# Approximate values from a learned model for materials that may not exist

1. RaGa<sub>2</sub>Se<sub>4</sub> (I422, #97): ML-r2SCAN r2SCAN E<sub>g</sub> w/o SOC 2.45 eV